tetragonal Ba3Sc2O7 (space group I4/mmm, No. 139) / ML-r²SCAN / ρ·λ: 34.1 ×10⁻¹⁶ Ω m²
orthorhombic Ho12Ga3Ge (space group Pmmm, No. 47) / ML-r²SCAN / ρ·λ: 26.6 ×10⁻¹⁶ Ω m²
tetragonal Nb2InSb3 (space group P-4m2, No. 115) / ML-r²SCAN / ρ·λ: 52.5 ×10⁻¹⁶ Ω m²
cubic Ba4MnY3O12 (space group Im-3m, No. 229) / ML-r²SCAN / ρ·λ: 57.0 ×10⁻¹⁶ Ω m²